| Formula | Symmetry | Theory | Remark | Result |
|---|---|---|---|---|
| monolayer HfSe2 on TiN(100) | - | ML-r²SCAN+rVV10 with HSE06 band edges | this method failed a lab check | φ_Bn 0.14 eV |
| SmIrGa4 (012) surface | Pmma, no. 51 | ML-r2SCAN | - | specific surface energy 1.20 J/m2 |
| Cs5Rb7In2Sn2Ge3As8 (1-11) surface | P-1, no. 2 | ML-r²SCAN+rVV10 | - | specific surface energy 0.33 J/m2 |
| LuRh | Pm-3m, no. 221 | ML-r2SCAN | - | electron-phonon resistivity at 300 K 5.0 micro-ohm cm |